Estimated by a model fitted to DFT

compound, space group, system, functional, remark, result
"Hf0.5Zr0.5O2 in hafnia's polar orthorhombic form, with Hf and Zr in alternate (001) planes", -, nearest-neighbor pair of tungsten at a zirconium site and nitrogen replacing an oxygen atom, surrogate HSE06, -, binding energy (positive if they attract) (N_O(+3) + W_Zr(+2) → N_O–W_Zr(+5)) -0.44 eV
HfSiO4, I41/amd, C at a site normally held by O paired with F at an interstitial site at nearest-neighbour distance, ML-estimated HSE06, shallow levels aren't counted, transition level above valence band (+5/+3) 1.9 eV
diamond (C), -, 1NN complex of the Pd_C substitutional defect with substitutional As on the C site, estimated HSE06, -, binding energy for E_F pinned at the conduction band's bottom 2.99 eV
HfO2, Pca21, Mn at a site normally held by Hf in the first coordination shell of an interstitial C atom, surrogate HSE06, -, binding energy with the Fermi level at the conduction band's bottom -0.21 eV
wurtzite ZnO, -, La on the Zn site paired with a Zn vacancy in the -1 charge state, estimated r2SCAN, -, migration barrier 1.57 eV
CuAu-I ordered InGaAs2, -, "Zn substituting for Ga beside Hf substituting for Ga, an ordered alloy", ML-HSE06, -, complex binding energy for total charge 0 0.29 eV
c-BN, -, Hf on B's site next to In on B's site, ML-HSE06, -, binding energy (positive if they attract) (Fermi level at mid-gap) -0.01 eV
θ-Al2O3, -, substitutional Si on the Al sublattice next to Si on the Al site, estimated HSE06, shallow levels aren't counted, location of ε(+2/0) above the valence band edge 5.46 eV